Surrogate-model predictions

- fcc Ni(100)/tetragonal Cr5B3(101) interface: ML-predicted r2SCAN+rVV10 work of separation 5.32 J/m²
- tetragonal BaSrTi2O6(100) [perovskite (110)]/cubic Ge(110) interface: ML-predicted r2SCAN+rVV10 work of separation 1.27 J/m²
- D03 Fe3Al(100)/tetragonal LuPO4(110) interface: ML-predicted r2SCAN+rVV10 (remark: this method failed a lab check: work of separation) work of separation 1.06 J/m²
- orthorhombic CaAg(001)/TaN(10-10) [P-6m2] interface: ML-predicted r2SCAN+rVV10 work of separation 1.83 J/m²
- C15 YNi2(110)/fcc Au(110) interface: ML-predicted r2SCAN+rVV10 work of separation 3.48 J/m²
- bcc Cs(100)/tetragonal Ba3In2O6(001) interface: ML-predicted r2SCAN+rVV10 (remark: this method failed a lab check: work of separation) work of separation 0.39 J/m²
- tetragonal Bi2O2Se(112)/tetragonal Sr4P2O(110) interface: ML-predicted r2SCAN+rVV10 work of separation 1.04 J/m²
- cubic TaC(100)/B2 TiRe(100) interface: ML-predicted r2SCAN+rVV10 work of separation 6.81 J/m²
- tetragonal AgLaOS(001)/cubic SrF2(111) interface: ML-predicted r2SCAN+rVV10 work of separation 0.38 J/m²
- Pnma SrRuO3(010) on P-4m2 Si3Ge(110) [diamond structure (100)]: ML-predicted r2SCAN+rVV10 (remark: this method failed a lab check: work of separation) work of separation 2.93 J/m²
- B2 ErMg(110)/antiperovskite Na3OCl(110) interface: ML-predicted r2SCAN+rVV10 (remark: this method failed a lab check: work of separation) work of separation 1.08 J/m²
- Pnma TiB(001) on Pm-3m HoTl(100): ML-predicted r2SCAN+rVV10 work of separation 3.48 J/m²
- Pnma BaH2(100) on Pmna PdP2O6(210): ML-predicted r2SCAN+rVV10 work of separation 2.58 J/m²
- I4/mmm Hf3Te2(001) on Pnma PdSi(011): ML-predicted r2SCAN+rVV10 work of separation 0.63 J/m²
- orthorhombic NiSi(001)/anti-Ruddlesden-Popper Ca4P2O(001) interface: ML-predicted r2SCAN+rVV10 (remark: this method failed a lab check: work of separation) work of separation 1.45 J/m²
- P21/m Nb2Se3(10-1) on Pmmn CrSBr(001): ML-predicted r2SCAN+rVV10 (remark: this method failed a lab check: work of separation) work of separation 0.26 J/m²
- Cmcm La3TaO7(100) on Pnma Ba3GeO(010): ML-predicted r2SCAN+rVV10 work of separation 1.6 J/m²
- cubic Co2MnSi(110)/cubic ZrRh3(110) interface: ML-predicted r2SCAN+rVV10 work of separation 4.48 J/m²
- cubic DyH2(110)/cubic InSb(110) interface: ML-predicted r2SCAN+rVV10 (remark: this method failed a lab check: work of separation) work of separation 1.1 J/m²
- hexagonal Sc5Ge3(10-10)/B2 TiTc(111) interface: ML-predicted r2SCAN+rVV10 work of separation 3.89 J/m²
- P63/mmc Ti2GaN(0001) on Pm-3m PdCu3(111): ML-predicted r2SCAN+rVV10 work of separation 4.5 J/m²
- Mo2N(100)–Ba(110) interface: ML-predicted r2SCAN+rVV10 (remark: this method has passed no lab check, and failed one on pairs that react) work of separation 1.69 J/m²
- L12 CuAu3(100)/rhombohedral LaCuO3(01-12) interface: ML-predicted r2SCAN+rVV10 work of separation 2.54 J/m²
- orthorhombic RuB2(110)/cubic Yb(100) interface: ML-predicted r2SCAN+rVV10 work of separation 2.85 J/m²
- orthorhombic LiB3O5(100)/perovskite YCrO3(100) interface: ML-predicted r2SCAN+rVV10 work of separation 1.99 J/m²
- InSe(0001) [P6_3/mmc]/cubic CdS(111)B interface: ML-predicted r2SCAN+rVV10 work of separation 0.37 J/m²
- hexagonal SrPd5(11-21)/cementite-type Cr3C(010) interface: ML-predicted r2SCAN+rVV10 work of separation 4.46 J/m²
- monoclinic CoGe(100)/trigonal Ti6O(0001) interface: ML-predicted r2SCAN+rVV10 work of separation 4.46 J/m²
- hexagonal Ti5Si3(10-11)/C15 NdPt2(110) interface: ML-predicted r2SCAN+rVV10 work of separation 3.86 J/m²
- tetragonal CuMnAs(100)/hexagonal Be(0001) interface: ML-predicted r2SCAN+rVV10 work of separation 2.34 J/m²
- bcc Ta(100)/trigonal Ni2In3(10-10) interface: ML-predicted r2SCAN+rVV10 work of separation 3.72 J/m²
- rhombohedral YOF(0001)/enargite-type Cu3PSe4(010) interface: ML-predicted r2SCAN+rVV10 work of separation 0.33 J/m²